Output of a DFT surrogate for materials that may not exist (not first-principles results).

We ran ML-RPBE on the (001) facet of monoclinic BiSc<sub>3</sub>Te<sub>6</sub> (P2/m, #10) and found that its adsorption energy of atomic hydrogen at the GGA-RPBE level is 0.8 eV.

We ran ML-r2SCAN with HSE06 band edges on the point defect O<sub>N</sub> in monoclinic C<sub>10</sub>H<sub>8</sub>Br<sub>2</sub>CuN<sub>2</sub> (C2/c, #15) (remark: further charges may be stable) and found that its (0/+1) level relative to the valence band maximum is 1.4 eV.

When orthorhombic CrO(VO<sub>4</sub>) (Pnma, #62) is calculated with ML-r2SCAN meta-GGA, the shear modulus is 32 GPa.

We ran ML-r2SCAN meta-GGA on the (100) facet of orthorhombic Cu<sub>5</sub>In (Cmmm, #65) and found that its meta-GGA (r2SCAN) adsorption energy for *H is -0.3 eV.

We ran ML-r2SCAN+rVV10 with HSE06 band edges on W(110) on top of ZnO(10−10) (wurtzite type) and found that its Schottky barrier to the conduction band is -0.2 eV.

When monoclinic PoAuF<sub>5</sub> (C2/c, #15) is calculated with ML-r2SCAN+U (remark: without LO-TO splitting), the maximum zone-center phonon frequency (no LO-TO splitting) is 517 1/cm.

We ran ML-r2SCANh on tetragonal Nd<sub>2</sub>N<sub>2</sub>Te (I4/mmm, #139) and found that its electronic part of the relative permittivity (ε<sub>el</sub>) is 9.

When the (111) facet of cubic LiCoC<sub>4</sub>O<sub>4</sub> (P-43m, #215) (from the bulk band edges) is calculated with ML-HSE06 hybrid DFT, the E<sub>vac</sub> − E<sub>VBM</sub> is 7.9 eV.

We ran ML-r2SCAN+rVV10 on tetragonal Ba<sub>10</sub>Al<sub>3</sub>Rh<sub>3</sub>IN<sub>5</sub> (P4/mmm, #123) and found that its plasma energy ħω_p is 2.1 eV.

When AlAs/In0.375Ga0.625As0.3125P0.6875 on GaAs(001) is calculated with ML-HSE06 + spin-orbit coupling (remark: this method failed a lab check), the conduction band offset of In<sub>0.375</sub>Ga<sub>0.625</sub>As<sub>0.3125</sub>P<sub>0.6875</sub> with respect to AlAs is -0.1 eV.

We ran an ML model of a learned potential on a-Si<sub>17.6</sub>La<sub>15.1</sub>Ti<sub>3.2</sub>O<sub>64.2</sub> and found that its ρ<sub>mass</sub> is 4.3 g/cm^3.

We ran ML-HSE06 + spin-orbit coupling on the Ge–In<sub>0.4375</sub>Al<sub>0.5</sub>Ga<sub>0.0625</sub>As<sub>0.6875</sub>P<sub>0.3125</sub> heterointerface grown on GaAs(001) (remark: this method failed a lab check) and found that its valence band offset of Ge with respect to In<sub>0.4375</sub>Al<sub>0.5</sub>Ga<sub>0.0625</sub>As<sub>0.6875</sub>P<sub>0.3125</sub> is 0.9 eV.

When the K/O-terminated diamond(001) interface is calculated with ML-r2SCAN meta-GGA, the interfacial energy per unit area (γ<sub>int</sub>) is -2.7 J/m^2.

We ran ML-r2SCAN meta-GGA on a-Si<sub>19.6</sub>Sc<sub>7.6</sub>Ta<sub>4.1</sub>Al<sub>3.1</sub>O<sub>65.6</sub> (remark: a learned potential made the glass) and found that its estimated gap with tail states is 4.1 eV.

When YPt2 on In2AsP(110) is calculated with ML-r2SCAN with HSE06 band edges (remark: this method failed a lab check), the Schottky barrier to the conduction band is -0.1 eV.

We ran ML-r2SCAN meta-GGA on monoclinic Mg<sub>5</sub>Ni<sub>4</sub>O<sub>9</sub> (C2/m, #12) and found that its bulk modulus is 183 GPa.